Estimates, from a fitted model

# ML-estimated room-temperature thermal conductivity [W/m·K]; ML-estimated formation enthalpy per atom [eV/atom]; ML-estimated bulk modulus [GPa]; ML-estimated Young's modulus E [GPa]
NaAlS2: 3.2, -1.47, 34.1, 39.6
ZnBS [Pnma]: 5.9, -0.43, 66, 107
LaSm<sub>2</sub>FeO<sub>6</sub>: 2.5, -3.27, 153, 169
Cs<sub>3</sub>Bi<sub>2</sub>Br<sub>6</sub>Cl<sub>3</sub>: 0.22, -1.45, 13.3, 18.5
EuAgSi: 2.3, -0.50, 63, 85
Zn<sub>3</sub>GaAgTe<sub>5</sub>: 1.6, -0.47, 44.9, 56
Zr0.77CoTi0.23Sb: 12, -0.75, 133, 199
LiPS<sub>2</sub>: 2.9, -0.77, 24.8, 38.5
Cs<sub>2</sub>CuCl<sub>3</sub>Br: 0.68, -1.64, 15.6, 16.1
Ca<sub>2</sub>CS<sub>3</sub>F<sub>2</sub>: 1.7, -2.12, 38.7, 47.7
CuOScTa: 18, -1.45, 178, 194
Sc0.8Sm1.2Si2O7: 3.0, -3.55, 151, 175
ZrAs<sub>3</sub>Pd<sub>5</sub>: 3.6, -0.65, 142, 106
Tm<sub>3</sub>GaSb<sub>4</sub>: 12, -0.88, 68, 83
Sr0.4Ca0.6F2 [Fm-3m]: 4.3, -4.23, 74, 94
Na<sub>0.96</sub>Rh<sub>0.3</sub>Ti<sub>1.7</sub>O<sub>4</sub>: 2.1, -2.86, 122, 138
Ca<sub>3</sub>As<sub>2</sub>O<sub>8</sub>: 3.0, -2.61, 89, 107
Zn<sub>0.87</sub>Cu<sub>0.13</sub>S: 5.0, -0.95, 77, 83
Na<sub>3</sub>La<sub>7</sub>Ni<sub>2</sub>O<sub>14</sub>: 2.0, -2.99, 107, 147
Cd(AsSe<sub>2</sub>)<sub>2</sub> [C2/m]: 0.9, -0.28, 28.7, 37.2
DyCoAs: 2.3, -0.96, 112, 153
Rb<sub>3</sub>PSe<sub>3</sub>: 0.67, -1.08, 14.9, 18.3
Bi<sub>3</sub>SSc<sub>4</sub>: 17, -1.14, 67, 95
Sr<sub>3</sub>N<sub>2</sub> [Ia-3]: 2.5, -0.69, 61, 68